These calculated values have been blurred a little, so none is exact.

Property: valence band lineup (ZnTe measured from GaSb); system: the ZnTe/GaSb heterojunction, strained to GaSb (110); approximate HSE06 with spin–orbit coupling value: about -0.64 eV.
For K diffusing interstitially in SiC (#186, 4H, q = +1) (remark: r2SCAN's barrier changed by -0.42 eV from the smaller supercell to the larger, so it may not be converged in the cell's size; At the highest saddle the closed shell isn't the lowest electronic state), we find the approximate DFT-r2SCAN 3D migration energy E_m (upper bound) to be about 3.3 eV.
The segregation energy with respect to a bulk site for substitutional P on Si site 2 (1 Ge and 3 Si neighbors) in layer 3 of the a-Ti₀.₅₀(Si,Ge)0.50/Si₀.₅Ge₀.₅ interface (sample 4), according to approximate r2SCAN (VASP, relaxed), is -0.3 eV.
The value we adopt for the approximate DFT-HSE06 maximum saddle-point energy of jumps in which the solute moves of the S–vacancy pair moving on the As sublattice in GaAs (#216, zinc-blende, q = +2) (remark: The guest and the vacancy have formal charges of one sign, so they may repel, and be kept together only by the definition) is 1.87 eV.
Approximate r2SCAN+rVV10 with HSE06 band edges | a film of P4₂/mbc PdSe(100) on F4̄3m BAs(111)B | valence band lineup (PdSe measured from BAs) | about -0.86 eV
System: 1L-SnS₂/1L-SnSe (remark: unreliable, as it has next to no gap; this method failed a lab check: barrier for holes); functional: approximate r2SCAN+rVV10 with HSE06 band edges; valence band lineup (SnSe measured from SnS₂): 2.10 eV.
Note on the In₀.₂₅Ga₀.₇₅N/GaN(0001) heterojunction with an interfacial H interstitial (0.95×10¹⁴ per cm²): interfacial segregation energy relative to bulk In₀.₂₅Ga₀.₇₅N with approximate DFT-r2SCAN is 0.0 eV.
In this work, the E_b (energy released on pairing) for neutral defects for In on Ge's site next to Si on Ge's site in diamond-cubic Ge (Fd-3m) at the approximate DFT-HSE06 level is -0.07 eV.
For Fd-3m Si(110) on C2/m Zn2V2O7(021), approximate r2SCAN+rVV10 with HSE06 band edges gives the conduction band lineup (Si measured from Zn₂V₂O₇) as about 0.5 eV.
The entry for the interface of AlAs on GaAs(001) records the approximate DFT-HSE06 valence band lineup (AlAs measured from GaAs) as about -0.55 eV.
The approximate PBE0 data give the acceptor level (0/-) above E_v for Ga on the Zr site next to Ta on the Zr site in monoclinic ZrO₂ as 5.10 eV.
With the approximate DFT-HSE06 functional, the E_b (energy released on pairing) for neutral defects for Si on Hf's site next to Ti on Hf's site in HfO2 (Pca21) works out to 0.02 eV.
With approximate PBE0, the E_b (energy released on pairing) for Mg_{Hf}⁺ + N_{O}⁴⁺ ⇌ (Mg_{Hf}–N_{O})⁵⁺ for Mg on the Hf site next to N on the O site in monoclinic HfO₂ (#14) (remark: the host may rearrange around Mg_Hf–N_O(+5); Mg_Hf–N_O(+5) may not be converged; the host may rearrange around Mg_Hf(+1)) is 1.40 eV.
